Machine-learning estimates.

[ML-r2SCAN] K2YScSn2Ge2O10 (P-3m1): static dielectric constant ε0 = 13
[ML-r2SCAN] NaClO2F2 (R32): static dielectric constant ε0 = 4.3
[ML-r2SCAN and r2SCAN+rVV10] MoO2(PO3)2 (P21/c): static dielectric constant ε0 = 8
[ML-r2SCAN and r2SCAN+rVV10] C6H6CdN4 (P-1): static dielectric constant ε0 = 4.0
[ML-r2SCAN and r2SCAN+rVV10] Mg3Al2Zn4Te4Se6 (P-1): static dielectric constant ε0 = 9
[ML-r2SCAN+U+rVV10 and HSE06] iron gold fluoride (FeAuF6) (P-1): static dielectric constant ε0 = 6.1
[ML-r2SCAN+U, with HSE06's ε∞] ZnGaF5 (P21): static dielectric constant ε0 = 7
[ML-PBE0] calcium hafnium oxide (Ca3Hf2O7) (I4/mmm): static dielectric constant ε0 = 59
[ML-r2SCANh] barium magnesium hafnium arsenide (BaMg3HfAs4) (Cm): static dielectric constant ε0 = 16
[ML-r2SCAN] Cs3InSi2O6F2 (P-3m1): static dielectric constant ε0 = 8
[ML-HSE06] thulium magnesium gallium selenide (Tm6Mg3GaSe13) (P21): static dielectric constant ε0 = 17
[ML-r2SCAN0] holmium titanium fluoride (HoTiF7) (P21): static dielectric constant ε0 = 8
[ML-r2SCAN and r2SCAN+rVV10] francium manganese sulfide (Fr2MnS2) (Ibam): static dielectric constant ε0 = 8
[ML-r2SCAN] Li7Ce14Ta7PtO44 (I4mm): static dielectric constant ε0 = 34
[ML-r2SCAN] AgY(SeO3)2 (I-42d): static dielectric constant ε0 = 10
[ML-r2SCAN+U, with HSE06's ε∞] Na3Ca3IO8 (R-3m): static dielectric constant ε0 = 9
[ML-r2SCAN] calcium mercury oxide (CaHg2O2) (Cmc21): static dielectric constant ε0 = 13
[ML-r2SCAN] praseodymium yttrium sulfide (PrY3S6) (P21/m): static dielectric constant ε0 = 15
[ML-r2SCAN and r2SCAN+rVV10] Bi2TeS2 (P21/c): static dielectric constant ε0 = 54
[ML-r2SCAN and r2SCAN+rVV10] barium calcium aluminum arsenide (Ba2CaAl2As4) (C2/m): static dielectric constant ε0 = 17
[ML-r2SCAN and r2SCAN+rVV10] barium lithium telluride (Ba3Li2Te4) (C2/m): static dielectric constant ε0 = 12
[ML-r2SCAN] Tb2GeB2O8 (Pbcn): static dielectric constant ε0 = 11
[ML-HSE06] CdCa5Te2O12 (R3): static dielectric constant ε0 = 12
[ML-r2SCAN and HSE06] AgRu(SO4)2 (C2/m): static dielectric constant ε0 = 8